Estimates for ideal, clean interfaces

ML-estimated r2SCAN+rVV10 run on Fm-3m AgCl(100) on I-42m Cu2CdGeTe4(001) finished: work of separation = 0.53 J/m²
ML-estimated r2SCAN+rVV10 run on HfIr3(111) [Pm-3m]/La4Ti3O12(01-12) [R-3] interface (remark: this method failed a lab check: work of separation) finished: work of separation = 1.88 J/m²
ML-estimated r2SCAN+rVV10 run on HgF2(100) [Fm-3m]/SrBi2Ta2O9(100) [Cmc21] interface finished: work of separation = 2.15 J/m²
ML-estimated r2SCAN+rVV10 run on K(110)/SrMoO4(112) (remark: this method failed a lab check: a work of adhesion's change between two substrates) finished: work of separation = 0.64 J/m²
ML-estimated r2SCAN+rVV10 run on Ti5Si3(10-11) [P63/mcm]/LaCu2(10-10) [P6/mmm] interface finished: work of separation = 3.43 J/m²
ML-estimated r2SCAN+rVV10 run on TaN(11-20) [P-6m2]/ZnF2(100) [P42/mnm] interface (remark: this method failed a lab check: work of separation) finished: work of separation = 2.03 J/m²
ML-estimated r2SCAN+rVV10 run on AlSb(100) [F-43m]/CoCr2O4(100) [Fd-3m] interface finished: work of separation = 2.57 J/m²
ML-estimated r2SCAN+rVV10 run on IrSi(101) [Pnma]/ZnSe(110) [F-43m] interface (remark: this method failed a lab check: work of separation) finished: work of separation = 0.86 J/m²
ML-estimated r2SCAN+rVV10 run on Pd4S(001) [P-421c]/ZrW2(110) [Fd-3m] interface finished: work of separation = 5.36 J/m²
ML-estimated r2SCAN+rVV10 run on Ta3Al2C(100) [P4132]/HfH2(112) [I4/mmm] interface finished: work of separation = 3.49 J/m²
ML-estimated r2SCAN+rVV10 run on TaGe2(10-11) [P6222]/NbSi2(0001) [P6222] interface finished: work of separation = 2.92 J/m²
ML-estimated r2SCAN+rVV10 run on PdCoO2(0001) [R-3m]/ZnTiO3(0001) [R-3] interface (remark: this method failed a lab check: work of separation) finished: work of separation = 2.63 J/m²
ML-estimated r2SCAN+rVV10 run on P42/mnm CoGa3(001) on P63cm YInO3(10-10) (remark: this method failed a lab check: work of separation) finished: work of separation = 1.9 J/m²
ML-estimated r2SCAN+rVV10 run on LiPd(10-10) [P-6m2]/NbIr(110) [P4/mmm] interface finished: work of separation = 4.05 J/m²
ML-estimated r2SCAN+rVV10 run on TaO2(100) [P42/mnm]/Be(0001) [P63/mmc] interface finished: work of separation = 1.68 J/m²
ML-estimated r2SCAN+rVV10 run on AlF3(11-20) [R-3c]/SnSe(010) [Cmcm] interface finished: work of separation = 0.23 J/m²
ML-estimated r2SCAN+rVV10 run on Na(110) [Im-3m]/TmAu(110) [Pm-3m] interface finished: work of separation = 1.05 J/m²
ML-estimated r2SCAN+rVV10 run on Im-3m Mo(100) on I4/mmm Bi2O2Se(103) (remark: this method failed a lab check: work of separation) finished: work of separation = 2.75 J/m²
ML-estimated r2SCAN+rVV10 run on InGaP2(100) [P-4m2] [zincblende (110)]/Sr3As4(110) [Fdd2] interface finished: work of separation = 0.87 J/m²
ML-estimated r2SCAN+rVV10 run on Pb(110) [Fm-3m]/Cu2CdSnTe4(001) [I-42m] interface (remark: this method failed a lab check: work of separation) finished: work of separation = 0.55 J/m²
ML-estimated r2SCAN+rVV10 run on MgO(100) [Fm-3m]/Rb2CaH4(001) [I4/mmm] interface finished: work of separation = 0.28 J/m²
ML-estimated r2SCAN+rVV10 run on Im-3m Mo(110) on P63/mmc AuSn(0001) finished: work of separation = 3.31 J/m²
ML-estimated r2SCAN+rVV10 run on SnO2(110) [P42/mnm]/YPtSb(100) [F-43m] interface finished: work of separation = 1.95 J/m²
ML-estimated r2SCAN+rVV10 run on PbTiO3(110) [Pm-3m]/BaHfN2(001) [P4/nmm] interface finished: work of separation = 0.86 J/m²